Estimates, from a fitted model

For each compound: ML-estimated fundamental band gap [eV]; ML-estimated Debye temperature [K]; ML-estimated formation enthalpy [eV/atom]; ML-estimated total thermal conductivity [W/(m K)]; ML-estimated bulk modulus [GPa]
Cs3Sb1.9Bi0.1Cl9 (P321), 2.87, 148, -1.59, 0.352, 12.9
W0.99Pd0.01Se2, 1.54, 231, -0.63, 28.3, 50
Cd$_{2}$P$_{2}$Se$_{5}$, 2.05, 180, -0.36, 1.20, 34.9
K$_{2}$In$_{12}$S$_{19}$, 2.15, 234, -0.85, 1.69, 52
GdBa$_{0.7}$Ca$_{0.3}$Se$_{3}$Cu, 1.92, 226, -1.76, 1.01, 51
Sr$_{3}$H$_{4}$C$_{4}$Br$_{4}$O$_{4}$, 5.00, 235, -1.48, 1.10, 28.6
KAgIn$_{2}$GeS$_{6}$, 2.66, 208, -0.74, 0.71, 28.1
Tb$_{3}$AlTeO$_{9}$, 4.55, 483, -3.14, 2.04, 180
KAlNi$_{4}$Te$_{8}$S$_{16}$, 1.21, 212, -0.33, 1.44, 29.8
Ba$_{0.4}$Hg$_{0.6}$Te (F$\bar{4}$3m), 0.93, 141, -0.91, 0.466, 32.9
In(BrO$_{3}$)$_{3}$, 4.76, 231, -0.30, 1.75, 24.7
Al$_{2}$Bi$_{3}$Sb$_{2}$Te$_{3}$I$_{15}$, 1.27, 111, -0.50, 0.359, 15.2
SrCa2O2F2 (I4/mmm), 7.01, 476, -3.67, 3.18, 88
Cs$_{3}$Bi$_{0.56}$Sb$_{1.44}$Br$_{9}$, 2.41, 127, -1.31, 0.262, 13.5
Cd$_{0.88}$Zn$_{0.12}$Te, 1.59, 165, -0.52, 2.47, 42.1
SbSe0.5S0.5F, 2.09, 188, -1.19, 1.23, 25.6
Mg$_{0.41}$Ga$_{2.59}$O$_{4}$, 5.11, 561, -2.37, 8.4, 191
Li$_{4}$W$_{0.8}$Se$_{0.2}$O$_{5}$, 3.98, 499, -2.27, 2.34, 90
Lu0.7Yb0.3VO4, 3.61, 413, -3.16, 4.98, 147
Li$_{2}$EuS$_{2}$, 2.20, 359, -1.88, 3.70, 46.2
O$_{0.85}$Sb$_{0.15}$, 3.33, 269, -0.49, 4.01, 22.5
CuCa2TeO6, 2.72, 458, -2.16, 3.06, 128
TlZnPSe$_{3}$, 1.91, 160, -0.44, 0.62, 26.1
TbTa$_{0.95}$Nb$_{0.05}$O$_{4}$, 4.71, 416, -3.55, 2.59, 171
ZnAl$_{0.99}$Pr$_{0.01}$SbTe, 1.87, 248, -0.43, 6.3, 53
Yb$_{0.92}$Dy$_{0.08}$S, 0.98, 287, -2.39, 2.62, 71
Co$_{0.68}$Rh$_{2.32}$O$_{4}$, 1.86, 400, -1.04, 8.9, 211
RbCuSnTe$_{2.2}$S$_{0.8}$, 0.71, 164, -0.56, 0.56, 26.6
Ta4Ti3Cu2Ni3O21, 2.42, 462, -2.53, 2.23, 167
Ca$_{4}$P$_{2}$Se, 1.87, 358, -1.56, 2.04, 50.0
K$_{2}$N$_{3}$, 2.45, 290, -0.14, 2.52, 22.0
ordered K$_{0.5}$Na$_{1.5}$S, 2.95, 331, -1.30, 3.63, 27.6